Estimates, from a fitted model

For each compound: ML-estimated dielectric constant; ML-estimated volume modulus [GPa]
Ge0.995Ti0.005Se: 22.9 35.9
Cd0.3Ca0.7O2H0.24: 11.0 79
TaNdLiKO5: 18.5 90
ZnEr2SiS6: 12.6 67
Ti5Yb2O13: 26.3 172
Ni0.8Cu0.2Fe2O4: 15.6 177
Gd2K2B2O7: 10.3 76
CuSr2As2O8: 7.6 69
SrBr2O2: 8.9 32.5
Ba0.01Ca0.99GeO3: 17.7 194
NbLaS4: 21.1 67
Li3.12Tm0.9Ho0.1O4: 13.3 94
Na3InSe3: 9.4 22.6
TiTe3B: 15.0 36.7
TaTiHoSe6: 35.4 44.3
PbSn0.7Ti0.3O3: 328 106